# Estimates from a network trained on simulations for possibly hypothetical materials

Calculations on GaN(10-10) contacted by Er with ML-r2SCAN with HSE06 band edges (remark: this method failed a lab check; 4f levels left out) yield an n-type SBH of 0.67 eV.
With ML-r2SCAN+rVV10, we obtain for HfSe2(0001) deposited on BaTiF6(11-20) (remark: this method failed a lab check) an ideal work of separation (W_sep) of 0.21 J m-2.
Calculations on RhSb on BAs(001) with ML-DFT (r2SCAN) yield a specific interface energy γi of 0.76 J m-2.
Calculations on the junction between Ga0.4375In0.5625As and Al0.875In0.125Sb (substrate: GaSb(001)) with ML-HSE06 with spin–orbit coupling (remark: this method failed a lab check) yield a conduction-band edge of In0.125Al0.875Sb above that of In0.5625Ga0.4375As of 1.33 eV.
Calculations on the junction between β-In0.5Al1.5O3 and β-AlGa0.5In0.5O3 (substrate: β-Al0.25In0.5Ga1.25O3(−201)) with an ML model of a dielectric-dependent hybrid with spin–orbit coupling (remark: this method failed a lab check) yield a valence-band edge of β-Al1.5In0.5O3 above that of β-AlIn0.5Ga0.5O3 of -0.25 eV.
With ML-DFT (r2SCAN), we obtain for orthorhombic CaMgAl7Pd in #40 a Drude plasma frequency of 4.52 eV.
Calculations on amorphous SiO2/HfO2 with an oxide layer of Nd with ML-DFT (r2SCAN) (remark: a learned potential made the glass; this method failed a lab check; the HfO2 is largely crystalline) yield a shift in threshold voltage of -0.574 V.
Calculations on thallium in cobalt at 550 K with ML-DFT (r2SCAN) yield a Gibbs free energy of grain boundary segregation of -0.93 eV.